Estimated by a model fitted to DFT

rutile (titania), pair made of a Ga substitutional on Ti and a Si substitutional on Ti by surrogate HSE06 (remark: shallow levels aren't counted) → (+/0) defect level above the top of the valence band 0.43 eV
θ-aluminium oxide, pair made of a Mg substitutional on Al and a Zr substitutional on Al by ML-predicted HSE06 (remark: shallow levels aren't counted) → (−/2−) defect level above the top of the valence band 6.33 eV
polar orthorhombic hafnium dioxide in Pca2_1, No. 29, pair made of a Lu substitutional on Hf and Ni in an interstitial position by ML-predicted HSE06 (remark: shallow levels aren't counted) → (2+/+) defect level above the top of the valence band 1.33 eV
β-gallia, pair made of a Ca substitutional on Ga and a Se substitutional on O by surrogate HSE06 (remark: shallow levels aren't counted) → (+/−) defect level above the top of the valence band 2.01 eV
4H-carborundum in P6_3mc, No. 186, pair made of Mn in an interstitial position and Na in an interstitial position by ML-estimated HSE06 (remark: shallow levels aren't counted) → (+/0) defect level above the top of the valence band 2.66 eV
diamond cubic Si in Fd-3m, interstitial Co next to interstitial O by estimated HSE06 (remark: shallow levels aren't counted) → (+/0) defect level above the top of the valence band 1.11 eV
ordered Hf0.5Zr0.5O2 in Pc, No. 7, pair made of a Ga substitutional on Hf and a Re substitutional on Zr, atomically ordered alloy by surrogate HSE06 (remark: shallow levels aren't counted) → (−/2−) defect level above the top of the valence band 4.68 eV
cubic diamond (carbon), pair made of a substitutional Ba impurity and a substitutional Sn impurity by ML-predicted HSE06 (remark: shallow levels aren't counted) → (0/−) defect level above the top of the valence band 4.24 eV
α-quartz silicon dioxide, pair made of Cu in an interstitial position and Cu in an interstitial position by surrogate HSE06 (remark: shallow levels aren't counted) → (3+/2+) defect level above the top of the valence band 0.9 eV
c-boron nitride, pair made of a Ti substitutional on B and O in an interstitial position by ML-estimated HSE06 (remark: shallow levels aren't counted) → (−/2−) defect level above the top of the valence band 5.57 eV
wurtzite gallium(III) nitride in P6_3mc, No. 186, pair made of Be in an interstitial position and interstitial N by estimated HSE06 (remark: shallow levels aren't counted) → (2+/+) defect level above the top of the valence band 0.95 eV
MgO (magnesia) in Fm-3m, No. 225, pair made of a Mg monovacancy and Co in an interstitial position by estimated HSE06 (remark: shallow levels aren't counted) → (+/0) defect level above the top of the valence band 1.75 eV
2H-aluminium nitride, pair made of a Hf substitutional on Al and a Mn substitutional on Al by estimated HSE06 (remark: shallow levels aren't counted) → (2+/+) defect level above the top of the valence band 0.76 eV
sinoite (disilicon dinitride oxide), pair made of a Li substitutional on Si and antisite Si on the O sublattice by ML-estimated HSE06 (remark: shallow levels aren't counted) → (2+/+) defect level above the top of the valence band 1.73 eV
2H-WS2 in P63/mmc, Ba on W's site next to Hf on W's site by ML-estimated HSE06 (remark: shallow levels aren't counted) → (2−/3−) defect level above the top of the valence band 1.35 eV
monoclinic ZrO2 in P21/c, C on O's site next to Mn on Zr's site by ML-predicted HSE06 (remark: shallow levels aren't counted) → (6+/5+) defect level above the top of the valence band 0.3 eV
2H-WSe2 in P63/mmc, N on Se's site next to Sr on W's site by surrogate HSE06 (remark: shallow levels aren't counted) → (+/0) defect level above the top of the valence band 0.1 eV
ZrSiO4 (zirconium orthosilicate) in I4_1/amd, No. 141, pair made of a Re substitutional on Zr and Cl in an interstitial position by surrogate HSE06 (remark: shallow levels aren't counted) → (2−/3−) defect level above the top of the valence band 6.25 eV
fluorite calcium difluoride, pair made of a Zr substitutional on Ca and Mn in an interstitial position by ML-predicted HSE06 (remark: shallow levels aren't counted) → (0/−) defect level above the top of the valence band 8.36 eV